Machine-learning estimates, not calculations

{"formula": "rhombohedral RbLuS2(10-14)/cubic AgI(111)B stack", "xc": "surrogate r²SCAN+rVV10", "ideal work of separation [J/m²]": 0.34}
{"formula": "tetragonal AlInAs2(112) [zincblende (110)]/cubic AlAs(100) stack", "xc": "surrogate r²SCAN+rVV10", "ideal work of separation [J/m²]": 1.18}
{"formula": "cubic Ti3AlN(111)/rhombohedral GaGeTe(0001) stack", "xc": "surrogate r²SCAN+rVV10", "remark": "this method failed a lab check: work of separation", "ideal work of separation [J/m²]": 1.03}
{"formula": "Fm-3m Au(111) on P63mc ZnS(0001)A", "xc": "surrogate r²SCAN+rVV10", "remark": "this method failed a lab check: work of separation", "ideal work of separation [J/m²]": 1.06}
{"formula": "hexagonal CuScO2(10-10)/cubic SrSe(100) stack", "xc": "surrogate r²SCAN+rVV10", "ideal work of separation [J/m²]": 0.46}
{"formula": "Pnnm RuSb2(010) on Fm-3m GeTe(110)", "xc": "surrogate r²SCAN+rVV10", "ideal work of separation [J/m²]": 0.89}
{"formula": "cubic LaS(100)/cubic AgBr(110) stack", "xc": "surrogate r²SCAN+rVV10", "remark": "this method failed a lab check: work of separation", "ideal work of separation [J/m²]": 1.06}
{"formula": "P4/mmm NbIr(101) on Fm-3m Al(100)", "xc": "surrogate r²SCAN+rVV10", "ideal work of separation [J/m²]": 3.71}
{"formula": "R-3m LaCuO2(01-12) on R-3m KLaTe2(01-12)", "xc": "surrogate r²SCAN+rVV10", "ideal work of separation [J/m²]": 0.53}
{"formula": "P-62m Pd2Si(0001) on P63/mmc Ti3AlC2(0001)", "xc": "surrogate r²SCAN+rVV10", "ideal work of separation [J/m²]": 4.15}
{"formula": "Imm2 Cu2GeTe3(010) on Pm-3m LaPb3(100)", "xc": "surrogate r²SCAN+rVV10", "ideal work of separation [J/m²]": 1.15}
{"formula": "orthorhombic ZrSi2(001)/cubic LaN(100) stack", "xc": "surrogate r²SCAN+rVV10", "remark": "this method failed a lab check: work of separation", "ideal work of separation [J/m²]": 1.61}
{"formula": "cubic PbS(110)/orthorhombic GeS(001) stack", "xc": "surrogate r²SCAN+rVV10", "ideal work of separation [J/m²]": 0.39}
{"formula": "cubic ZrN(100)/cubic HoAuSn(110) stack", "xc": "surrogate r²SCAN+rVV10", "remark": "this method failed a lab check: work of separation", "ideal work of separation [J/m²]": 1.87}
{"formula": "P-6m2 ZrTe(10-11) on Pnma HfSi(110)", "xc": "surrogate r²SCAN+rVV10", "ideal work of separation [J/m²]": 2.49}
{"formula": "I4/mmm NbPd3(112) on F-43m BeS(110)", "xc": "surrogate r²SCAN+rVV10", "remark": "this method failed a lab check: work of separation", "ideal work of separation [J/m²]": 1.49}
{"formula": "Pmmm KAuO2(010) on Fm-3m MgO(100)", "xc": "surrogate r²SCAN+rVV10", "ideal work of separation [J/m²]": 0.22}
{"formula": "trigonal HfTe2(0001)/cubic Ba3SnO(111) stack", "xc": "surrogate r²SCAN+rVV10", "ideal work of separation [J/m²]": 1.2}
{"formula": "orthorhombic Ni2Si(001)/cubic HfC(100) stack", "xc": "surrogate r²SCAN+rVV10", "ideal work of separation [J/m²]": 2.75}
{"formula": "cubic HfMo2(111)/cubic YB12(111) stack", "xc": "surrogate r²SCAN+rVV10", "ideal work of separation [J/m²]": 8.05}
{"formula": "tetragonal Ni2B(101)/hexagonal Co(10-10) stack", "xc": "surrogate r²SCAN+rVV10", "ideal work of separation [J/m²]": 4.09}
{"formula": "cubic LuMg(100)/tetragonal CaMoO4(101) stack", "xc": "surrogate r²SCAN+rVV10", "remark": "this method failed a lab check: work of separation", "ideal work of separation [J/m²]": 2.33}
{"formula": "orthorhombic NiSi(111)/cubic FeRh(110) stack", "xc": "surrogate r²SCAN+rVV10", "ideal work of separation [J/m²]": 3.76}
{"formula": "cubic Ag(100)/cubic Ca2Ta2O7(110) stack", "xc": "surrogate r²SCAN+rVV10", "remark": "this method failed a lab check: work of separation", "ideal work of separation [J/m²]": 0.51}